Surrogate-model predictions

[ML-predicted r2SCAN+rVV10] Fm-3m NiSi2(110) on Pm-3m ThTe(110): work of separation (WoS) = 2.33 J/m2